Surrogate-model predictions

{"formula": "polar orthorhombic HfO₂", "case": "interstitial ruthenium diffusion, q = +1", "xc": "ML-estimated HSE06", "migration barrier [eV]": 2.58}